ML-r2SCAN+rVV10 with HSE06 band edges predicts that the Cu(111)/MgCO3(10−14) (calcite structure) interface has a Schottky barrier height for electrons of 2.80 eV.
ML-r2SCAN+rVV10 predicts that the single-layer h-BN/Ag(100) interface has a work of separation without relaxation of 0.39 J m⁻².
ML-RPBE gives orthorhombic Mg3Ge(0 0 1) (No. 59) a RPBE adsorption energy of O of -1.57 eV.
ML-G0W0 with spin-orbit coupling gives orthorhombic Be2CdSe3 (No. 43) a predicted energy band gap of 3.81 eV.
ML-r2SCAN+rVV10 predicts that bilayer SeO2 (remark: this method failed a lab check) has an interlayer separation energy of 0.340 J m⁻².
ML-r2SCAN, quasi-harmonic to first order predicts that Mg2AlO4 (Pmn21) has a direction-averaged linear expansion coefficient α_L(300 K) computed with the r2SCAN functional of 8.5 10⁻⁶/K.
ML-r2SCANh gives monoclinic SbPSeS2 (No. 14) a static dielectric constant of 14.3.
ML-r2SCAN with HSE06's shift predicts that amorphous Ti46Nb35Si19 oxide (remark: a learned potential made the glass; this method failed a lab check) has a predicted optical gap E_opt from Tauc extrapolation of 4.19 eV.
ML-r2SCAN predicts that amorphous SnO2-In2O3-MgO-Ga2O3 (24.4 mol% MgO, 17.3 mol% In2O3 and 10.9 mol% Ga2O3, balance SnO2) (remark: a learned potential made the glass) has an ε_s of 14.1.
ML-r2SCAN predicts that amorphous Fe47Hf34Si11B8 (remark: a learned potential made the glass) has an energy of formation of -0.14 eV atom⁻¹.
ML-r2SCAN predicts that tetragonal Ru4YPdAs4 (No. 123) has a predicted energy band gap of 0.00 eV.
ML-r2SCAN predicts that tetragonal Al4Co3Au (No. 139) has a shear modulus of elasticity of 92 GPa.
ML-r2SCAN+rVV10 with HSE06 band edges predicts that the single-layer WS2/RhTe2 interface (remark: this method failed a lab check) has a Schottky barrier height for electrons of 1.12 eV.
ML-r2SCAN predicts that monoclinic Y4SrO7 (No. 15) (at 300 K) has a κ_L (isotopically pure) of 5.3 W/(m·K).
ML-r2SCAN+rVV10 gives amorphous Al2O3-doped Ta2O5 (9 mol% Al2O3) (remark: a learned potential made the glass) a mass density of 7.19 g cm⁻³.
ML-r2SCAN predicts that amorphous Sr0.58Si0.27La0.15O1.153N0.128 (remark: a learned potential made the glass) has a ΔE_f of -2.97 eV atom⁻¹.